## InSb (P63mc), Sn(Sb)
an ML model of the study of a defect (r2SCAN+rVV10, against HSE06's band edges) results
remark: further charges may be stable
defect formation energy E_f (E_F at midgap, most favorable chemical potentials): 0.36 eV

## PSe (Pbcn), interstitial P, in the growth that favours it most
ML-r2SCAN+rVV10 with HSE06 band edges results
remark: further charges may be stable
E_form (E_F at midgap): 1.60 eV

## Cu2TiSe3 (C2/m), P on Se's site, in the growth that favours it most
ML-r2SCAN with HSE06 band edges results
remark: further charges may be stable
E_form (E_F at midgap): 0.72 eV

## BaZn2P2 (Pnma), S on P's site, in the growth that favours it most
ML-r2SCAN with HSE06 band edges results
remark: further charges may be stable
E_form (E_F at midgap): 1.12 eV